Surrogate-model predictions

formula	method	remark	work of separation [J/m²]
cubic HfB12(111)/fcc Th(100) stack	ML-predicted r2SCAN+rVV10	-	4.5
bcc Na(100)/rhombohedral B13C2(01-15) stack	ML-predicted r2SCAN+rVV10	-	2
orthorhombic CaCl2(100)/orthorhombic Sr2Si(010) stack	ML-predicted r2SCAN+rVV10	-	0.6
cubic C(100)/P-AuBr(001) stack	ML-predicted r2SCAN+rVV10	-	0.5
γ′-Cu3Al(100)/rhombohedral PdCoO2(01-12) stack	ML-predicted r2SCAN+rVV10	-	2.3
orthorhombic Nb3B4(001)/cubic GaSb(110) stack	ML-predicted r2SCAN+rVV10	this method failed a lab check: work of separation	2.8
I4/mcm Zr2Si(101) on Pnma PdSi(101)	ML-predicted r2SCAN+rVV10	-	3.3
orthorhombic CrB(010)/vacancy-ordered double perovskite Cs2ZrCl6(100) stack	ML-predicted r2SCAN+rVV10	this method failed a lab check: work of separation	0.2
tetragonal Ta2B(101)/perovskite CaSnO3(100) stack	ML-predicted r2SCAN+rVV10	this method failed a lab check: work of separation	3.9
tetragonal TiGa3(101)/B2 TbMg(111) stack	ML-predicted r2SCAN+rVV10	-	2.8
orthorhombic BaZnOS(110)/trigonal Pd3P2S8(0001) stack	ML-predicted r2SCAN+rVV10	-	0.3
hexagonal LaGa2(0001)/hexagonal Tb(10-11) stack	ML-predicted r2SCAN+rVV10	-	2.6
cubic CoGa(111)/cubic LaNi2(110) stack	ML-predicted r2SCAN+rVV10	-	3.8
hexagonal ZrNi3(10-10)/rhombohedral B(10-11) stack	ML-predicted r2SCAN+rVV10	this method failed a lab check: work of separation	4.7
antifluorite Na2O(111)/ε-GaSe(0001) stack	ML-predicted r2SCAN+rVV10	-	0.3
K(110)/ZnGa2O4(001) (spinel structure) interface	ML-predicted r2SCAN+rVV10	this method failed a lab check: a work of adhesion's change between two substrates	1.1
P63/mmc GaSe(0001) on P63/mmc Na3P(10-10)	ML-predicted r2SCAN+rVV10	-	0.3
orthorhombic LaAsTe(001)/tetragonal Cu2ZnSnSe4(100) stack	ML-predicted r2SCAN+rVV10	-	1
CoAl(110)/N-terminated Ti3AlN(001) (antiperovskite structure) interface	ML-predicted r2SCAN+rVV10	this method has passed no lab check, and failed one on pairs that react	3.2
hexagonal PbI2(0001)/perovskite PrScO3(001) stack	ML-predicted r2SCAN+rVV10	-	0.4
I4/mmm TiGa3(001) on Pm-3m PrCd(100)	ML-predicted r2SCAN+rVV10	-	2.8
tetragonal BaSrTi2O6(110) [perovskite (100)]/cubic RbF(100) stack	ML-predicted r2SCAN+rVV10	-	1.7
rhombohedral RbHoS2(0001)/tetragonal Sm2O2Te(101) stack	ML-predicted r2SCAN+rVV10	-	0.8
tetragonal TaO2(110)/tetragonal FeNi(100) stack	ML-predicted r2SCAN+rVV10	-	1.8
Chevrel-phase Mo3Te4(10-11)/δ-Ni2Si(100) stack	ML-predicted r2SCAN+rVV10	-	1.9
P63/mcm Hf5Ge3(10-10) on Fd-3m CoAl2O4(110)	ML-predicted r2SCAN+rVV10	this method failed a lab check: work of separation	2.9
Cd(0001) on Na2O(110) (antifluorite structure)	ML-predicted r2SCAN+rVV10	this method failed a lab check: a work of adhesion's change between two substrates	0.8
CuAu(101)/C-terminated Ti3AlC(111) (antiperovskite structure) interface	ML-predicted r2SCAN+rVV10	this method has passed no lab check, and failed one on pairs that react	3
α-Mg3Sb2(10-11)/α-BaCu2S2(001) stack	ML-predicted r2SCAN+rVV10	-	1.1
hexagonal Cr2AlC(0001)/rhombohedral NaInSe2(10-11) stack	ML-predicted r2SCAN+rVV10	this method failed a lab check: work of separation	2.3
P21/m Ir4Si5(001) on I4/m Ba2CaWO6(110)	ML-predicted r2SCAN+rVV10	this method failed a lab check: work of separation	1.8
cubic Ca3BiN(110)/orthorhombic ScAlO3(100) stack	ML-predicted r2SCAN+rVV10	-	1.3